Machine-learning estimates, not calculations

At the surrogate HSE06 level, sulfur substituting for carbon next to substitutional tellurium on the carbon sublattice in 4H-SiC (remark: shallow levels aren't counted) shows a depth of the +2/+1 level below the CBM of 0.7 eV.
At the estimated r2SCAN level, Ga migration by the vacancy mechanism in BeO (P63mc) (wurtzite, on Be's site, paired with a vacancy of Be, charge -1) shows a migration barrier of 1.99 eV.
According to estimated HSE06, the Sr_Ti substitutional defect directly beside a vacant Ti site in anatase TiO2 has a stabilization energy of the pair in Sr_Ti(0) + v_Ti(0) → Sr_Ti–v_Ti(0) of 1.56 eV.
At the surrogate HSE06 level, one Li atom in place of a host Ti atom next to substitutional Mo on the Ti site in tetragonal SrTiO3 (remark: shallow levels aren't counted) shows a position of the -1/-2 level above the VBM of 2.82 eV.
According to ML-r2SCAN, the Ar interstitial, q = 0 in crystalline InGaZnO4, with Ga and Zn ordered in rows has a hopping barrier for long-range diffusion of 0.91 eV.
At the ML-predicted HSE06 level, a complex of Ti on the Hf site and a Be_i interstitial in monoclinic HfO2 (remark: shallow levels aren't counted) shows a position of the 0/-1 level above the VBM of 4.82 eV.
At the ML-HSE06 level, the Ge_Ga-Hf_Ga complex in alpha-GaN (remark: shallow levels aren't counted) shows a thermodynamic +2/0 level above the valence band of 3.19 eV.
At the ML-estimated r2SCAN level, fluorine migration by the vacancy mechanism in Cu (Fm-3m) (fcc, on Cu's site, paired with a vacancy of Cu) shows a migration barrier of 0.81 eV.